# Learned estimates of DFT results for known or invented materials

ML-r2SCAN+rVV10 predicts that bilayer FeOI (remark: this method failed a lab check) has a W_sep of 0.258 J m-2.

ML-r2SCAN+rVV10 with HSE06 band edges gives a tetragonal YSi₂ (001) contact to ferroelectric orthorhombic ZrO₂ (100) (remark: this method failed a lab check) an electron injection barrier of 1.18 eV.

ML-HSE06+SOC predicts that an AlAs₀.₅₆₂₅Sb₀.₄₃₇₅/Al₀.₁₂₅Ga₀.₈₇₅As₀.₃₇₅Sb₀.₆₂₅ heterostructure, coherently strained to (001)-oriented GaSb (remark: this method failed a lab check) has a ΔEc (Al₀.₁₂₅Ga₀.₈₇₅As₀.₃₇₅Sb₀.₆₂₅ relative to AlAs₀.₅₆₂₅Sb₀.₄₃₇₅) of -0.33 eV.

ML-r2SCAN+rVV10 predicts that orthorhombic calcium bismuth silver sulfide CaBiAgS₃ (Cmcm) has an average electron effective mass of 0.42 m0.